Estimated by a model fitted to DFT

crystal; symmetry; system; theory; remark; energy of the +2/+1 transition above the valence band top [eV]
MgO; Fm-3m; F interstitial paired with interstitial Li; ML-predicted HSE06; shallow levels aren't counted; 0.27